Properties predicted by machine learning for possibly hypothetical materials (not first-principles results)

InxAl1−xAs (x = 0.5625)–InAs0.375P0.5Sb0.125 heterointerface, pseudomorphic on GaSb(001); ML-HSE06 + SOC (remark: this method failed a lab check); valence band lineup (In0.5625Al0.4375As measured from InAs0.375P0.5Sb0.125) -0.1 eV